Crystal, Theory, Remark, Young's modulus [GPa]
"amorphous Fe–Ta–Zr–B (73 at.% Fe, 16 at.% Ta, 8 at.% Zr and 3 at.% B)", ML-DFT (r2SCAN), a learned potential made the glass; the modulus is about 15% above a fully relaxed glass's, 136
amorphous TaPbOx (Ta:Pb = 68:32), ML-r2SCAN+rVV10, a learned potential made the glass, 60
amorphous AlSiZrOx (Al:Si:Zr = 72:22:6), ML-r2SCAN+rVV10, a learned potential made the glass, 131
"amorphous Si–Sb–Se (9 at.% Si, 16 at.% Sb and 75 at.% Se)", ML-r2SCAN+rVV10, a learned potential made the glass, 15.1